Formula  Symmetry  System  Functional  Remark  Result
PdBi2/1L ZrNCl junction  -  -  ML-r2SCAN+rVV10 with HSE06 band edges  this method failed a lab check  n-type Schottky barrier 0.14 eV
Pnma YF3(010) on P-43m Cu3TaS4(110)  -  -  ML-r2SCAN+rVV10 with HSE06 band edges  -  valence band lineup (YF3 measured from Cu3TaS4) -5.38 eV
(010) MnHPO3·H2O surface  Cc  -  ML-r2SCAN  -  E_vac − E_VBM 5.40 eV
Nb4AlC2  Cmcm  -  ML-PBEsol  -  room-temperature resistivity 40.6 μΩ cm
MoCuO4  P2/c  at T = 300 K  ML-r2SCAN  -  lattice thermal conductivity without isotope scattering 5.8 W/(m·K)
AgLiS2  Pnnm  -  ML-HSE06  -  predicted energy band gap 1.20 eV
Be4CaSrN4  P-3m1  -  ML-r2SCAN  without LO-TO splitting  highest-frequency Γ mode without LO–TO splitting 860 1/cm
TaMoN on In2AsP(001)  -  -  ML-r2SCAN  -  interfacial energy γ 0.35 J/m2
SnNi3O5  P21/m  -  ML-r2SCAN+U  -  CBM effective mass 0.33 mₑ
(010) Ra2SiS4 surface  P21  -  ML-r2SCAN  -  E_vac − E_VBM 5.14 eV
In7Cd2Ag4Li6AsSe4S16  I-4  -  ML-r2SCAN  -  r2SCAN-calculated ε_inf 6.25
In0.25Al0.75P/Hg0.25Mg0.75S on GaP(110)  -  -  ML-HSE06 with spin–orbit coupling  this method failed a lab check  valence band lineup (In0.25Al0.75P measured from Hg0.25Mg0.75S) 0.98 eV